Crystal  Space group  System  Functional  Remark  Result
orthorhombic YZrTiZnIn  Cmmm, orthorhombic  -  ML-r2SCAN meta-GGA  -  plasma energy 2.02 eV
rhodium in contact with Ga2AsSb(110)  -  -  ML-r2SCAN meta-GGA  -  specific interfacial energy -0.45 J m⁻²
orthorhombic Ag2SrGeS4  Cmcm, orthorhombic  point defect F(S)  ML-DD-RSH-CAM  further charges may be stable  trap level Et − Ev (1-/0) 1.39 eV
tetragonal Ba2Cu3ZnAs4  P-4m2, tetragonal  -  ML-r2SCAN meta-GGA  -  K0 72 GPa